Machine-learning estimates, not calculations

ferroelectric orthorhombic ZrO2(210) covered by CaCO3(10-11)
functional: estimated r²SCAN+rVV10
work of separation W_sep: 1.57 J m⁻²